We used a machine-learned model to estimate what the named method would give for every value below; these are not calculations or measurements. Some random noise has been added.

For the segregation energy (energy change on moving the dopant from inside the semiconductor to its most stable interface site) for interstitial S at the plane of contact between Cr3Si and SiGe(110) (remark: an idealized interface), the ML-r2SCAN value is about -1.9 eV.
Note that the ML-r2SCAN segregation energy (energy change on moving the dopant from inside the semiconductor to its most stable interface site) for P substituting for Si at the plane of contact between Au2Ga and Si(001) (remark: an idealized interface) is -1.3 eV.
Q: What is the ML-r2SCAN relaxed separation energy per unit area for an overlayer of Au(001) on FeB-type TiSi(110) with 9.9e14 atoms/cm² of Cl at the buried interface (remark: not checked against measurements)? A: 0.32 J/m².
The ML-r2SCAN minimum segregation energy (interface minus semiconductor interior, at the most favourable site) for an interstitial N atom in the interfacial region of YC2/Si(110) (remark: an idealized interface) is -2.2 eV.
Note that the ML-r2SCAN work of separation for the Cu(111)/BaO-ended BaZrO3(001) (cubic perovskite structure) interface with an amount of C equivalent to 2/3 ML (remark: not checked against measurements) is 0.9 J/m2.
ML-HSE06 | zinc-blende ZnTe with Mg at a site normally held by Zn sitting right next to a single Li atom replacing Zn | binding energy (separated minus paired, all defects neutral) | 0.79 eV
The ML-r2SCAN data give the best-site segregation energy for GdSi on SiGe(110) with interstitial Cu at the interface (remark: an idealized interface) as about -2.09 eV.
